Estimated by a model fitted to DFT

Crystal  Space group  System  Method  Remark  Result
monoclinic Ga$_2$O$_3$  -  Cd$_{Ga}$–Fe$_{Ga}$  ML-estimated HSE  -  E$_b$ ((Cd$_{Ga}$-Fe$_{Ga}$)$^{-1}$ formed from Cd$_{Ga}^{-1}$ + Fe$_{Ga}^{0}$, > 0 is attractive) 0.05 eV
α-Al2O3  R-3c  vacancy of O next to interstitial C  ML-predicted HSE  -  E$_b$ ((V$_{O}$-C$_{i}$)$^{+4}$ formed from V$_{O}^{+2}$ + C$_{i}^{+2}$, > 0 is attractive) 0.36 eV
hafnon (HfO$_4$Si)  -  Cu$_{Hf}$–Mg$_{Hf}$  ML-HSE  shallow levels aren't counted  acceptor ionization energy (−1/0) 0.8 eV
monoclinic HfO$_2$  -  Ag$_{Hf}$–Be$_{i}$  estimated HSE  shallow levels aren't counted  (0/+1) defect level above the top of the valence band 1.07 eV